Estimated by a model fitted to DFT

crystal & space group & system & functional & remark & result \\
\hline
m-hafnia & - & substitutional Te on the O site neighboring substitutional Sc on the Hf site & ML-predicted hybrid DFT (HSE06) & shallow levels aren't counted & transition level above valence band (+7/+5) 0.55 eV \\
4H-SiC & P63mc & Ga on C's site next to interstitial F & ML-estimated hybrid DFT (HSE06) & shallow levels aren't counted & transition level above valence band (0/-1) 1.53 eV \\
alpha-Al2O3 & R-3c & Cl on O's site next to Fe on Al's site & surrogate hybrid DFT (HSE06) & - & binding energy (positive if they attract) (Cl_O(+1) + Fe_Al(-1) → Cl_O–Fe_Al(0)) 1.04 eV \\
alpha-quartz silicon dioxide & - & substitutional Re on the Si site neighboring substitutional Ga on the Si site & surrogate hybrid DFT (HSE06) & shallow levels aren't counted & transition level below conduction band (0/-1) 2.47 eV \\